Values estimated by a neural network.

The (101) surface of BaErAu3 (Cmcm) was studied in ML-DFT (r2SCAN), where its E_surf equals 0.7 J/m². A (01-12)-oriented surface of Ag2SeCl6 (R-3, #148) was studied in ML-r²SCAN+rVV10, where its E_surf equals 0.2 J/m².